ML-r2SCAN gives monoclinic Ba4PtSn (C2/c) a ħω_p of 1.5 eV.

ML-r2SCAN gives rhombohedral MgAg9Ga2 (R-3m) a ΔH_f of 0.0 eV per atom.